Estimates for ideal, clean interfaces

According to ML-r2SCAN+rVV10, the ThIr5 (0001)/PrMg (100) interface has an interface separation energy of 4.72 J m-2.
According to ML-r2SCAN+rVV10, the YMg (110)/ScSi (010) interface has an interface separation energy of 1.79 J m-2.